Estimates, from a fitted model

NiMgSb -> ML-estimated phonon thermal conductivity: 6.0 W/m·K

NbRuGe [F-43m] -> ML-estimated phonon thermal conductivity: 10 W/m·K

Nb0.8Co0.97Ni0.03Sb -> ML-estimated phonon thermal conductivity: 3.5 W/m·K

Zr5Ge2N2 -> ML-estimated phonon thermal conductivity: 18 W/m·K